# Properties predicted by machine learning for possibly hypothetical materials (not simulated directly)

Pt9LaMg2 (space group R-3m, no. 166)
functional: ML-DFT-r2SCAN
electronic DOS g(E_F): 0.7 per eV per atom

Mg63Hf28Zn9 glass (at.%)
functional: ML-DFT-r2SCAN
remark: a learned potential made the glass
mean coordination number ⟨r⟩: 12